At the ML-DFT (r2SCAN) level, CRh6Si2 in Fm-3m shows a reflectance (550 nm) of 60 %.